Q: What does ML-HSE06 give for the (210) surface of NiCO3 [Pnma] (from the bulk band edges)?
A: The E_vac − E_VBM is 8.1 eV.

Q: What does ML-r²SCAN give for the (0001) surface of Y2O2Te [P-3m1] (from the bulk band edges)?
A: The E_vac − E_VBM is 4.0 eV.

Q: What does ML-r²SCAN give for a (100) slab of HfTiO4 (hafnium titanate) [I41md, #109] (from the bulk band edges)?
A: The E_vac − E_VBM is 7.5 eV.

Q: What does ML-r2SCAN+rVV10 give for a (010) slab of Mo2H4O6V2Sn2 [P21/c, #14] (from the bulk band edges)?
A: The E_vac − E_VBM is 3.9 eV.

Q: What does ML-r²SCAN give for a (010) slab of Sr2ZnSi2S7 [C2/c, #15] (from the bulk band edges)?
A: The E_vac − E_VBM is 4.9 eV.

Q: What does ML-HSE06 give for a (110) slab of BaSrMgAsP [Cmc21, #36] (from the bulk band edges)?
A: The E_vac − E_VBM is 3.3 eV.

Q: What does ML-r²SCAN give for a (121) slab of YGaO3 [Pnma, #62] (from the bulk band edges)?
A: The E_vac − E_VBM is 7.4 eV.

Task: estimate the ML-HSE06 result for the (110) surface of In2Mo3O12 [Pbcn] (from the bulk band edges).
Answer: E_vac − E_VBM 10.3 eV

Task: estimate the ML-r²SCAN result for a (103) slab of BaZnNb4O12 [P4/mmm, #123] (from the bulk band edges).
Answer: E_vac − E_VBM 6.8 eV

Q: What does ML-HSE06 give for a (001) slab of Rb2GdScSe4 [C2/m, #12] (from the bulk band edges)?
A: The E_vac − E_VBM is 2.2 eV.

Q: What does ML-HSE06 give for a (001) slab of SrCu2O3 [Cmmm, #65] (from the bulk band edges)?
A: The E_vac − E_VBM is 2.8 eV.

Q: What does ML-HSE06 give for a (0001) slab of CaCO3 (calcium carbonate) [P321, #150] (from the bulk band edges)?
A: The E_vac − E_VBM is 6.9 eV.

Task: estimate the ML-r²SCAN result for the (31-1) surface of CsSb2Br7 [C2/c] (from the bulk band edges).
Answer: E_vac − E_VBM 6.6 eV

Q: What does ML-HSE06 give for the (100) surface of BaFe4CoO7 [P21] (from the bulk band edges)?
A: The E_vac − E_VBM is 4.8 eV.

Task: estimate the ML-r2SCAN+rVV10 result for the (1-10) surface of C16H30Cl4N4O2U [P-1] (from the bulk band edges).
Answer: E_vac − E_VBM 6.5 eV

Q: What does ML-r2SCAN+rVV10 give for a (20-21) slab of Fr2GePd3Se5 [P-6, #174] (from the bulk band edges)?
A: The E_vac − E_VBM is 4.7 eV.

Task: estimate the ML-r²SCAN result for a (10-10) slab of ScAl2N3 [P63/mmc, #194] (from the bulk band edges).
Answer: E_vac − E_VBM 4.6 eV

Q: What does ML-r2SCAN+rVV10 give for the (001) surface of C5H2S4 [P212121] (from the bulk band edges)?
A: The E_vac − E_VBM is 5.4 eV.

Q: What does ML-HSE06 give for a (001) slab of Y2B8O15 [P-1, #2] (from the bulk band edges)?
A: The E_vac − E_VBM is 8.3 eV.

Q: What does ML-r2SCAN+rVV10 give for a (2-1-13) slab of Be2P2S6 [R-3, #148] (from the bulk band edges)?
A: The E_vac − E_VBM is 6.4 eV.

Q: What does ML-HSE06 give for the (010) surface of Zn3(TaO4)2 [P21/c] (from the bulk band edges)?
A: The E_vac − E_VBM is 8.0 eV.

Task: estimate the ML-HSE06 result for a (11-20) slab of Be27PoS26 [P3m1, #156] (from the bulk band edges).
Answer: E_vac − E_VBM 5.7 eV

Q: What does ML-r2SCAN+U give for a (10-1) slab of Na3VF6 (sodium hexafluorovanadate(III)) [P21/c, #14] (from the bulk band edges)?
A: The E_vac − E_VBM is 5.6 eV.

Task: estimate the ML-HSE06 result for a (01-12) slab of Sc2O3 (scandium oxide) [R-3c, #167] (from the bulk band edges).
Answer: E_vac − E_VBM 6.6 eV